I41/amd TiO2(112) on P42/mnm MgTa2O6(101) by ML-r2SCAN+rVV10 with HSE06 band edges => valence band step from MgTa2O6 to TiO2 -0.20 eV
SrTi2BeN4 (100) (P-1, triclinic), from the bulk band edges by ML-hybrid DFT (HSE06) => ionization potential (IP) 3.80 eV
HfZr2Ti2Pt2As4 (Pm) by ML-hybrid DFT (HSE06) => predicted energy band gap 0.00 eV
Y (0001) coating on Ta3N5 (110) by ML-r2SCAN+rVV10 (remark: this method failed a lab check) => work of separation W_sep 2.88 J m⁻²
Na8Ga2GeTeAs4 (C2/m, monoclinic) by ML-r2SCAN+rVV10 => predicted energy band gap 0.63 eV
ZnNbF6 (Pnma, orthorhombic), temperature: 300 K by ML-DFT (r2SCAN) => lattice thermal conductivity κ_l in the absence of isotopic disorder 1.80 W/mK
K3SbS3 (P2_13, cubic), I substitutional on S (IS) by ML-hybrid DFT (HSE06) (remark: further charges may be stable) => trap level E_t − E_v (+/0) 1.92 eV
AuIrTe2 (R-3m), (01-15) surface, from the bulk band edges by ML-DFT (r2SCAN) => ionization potential (IP) 5.02 eV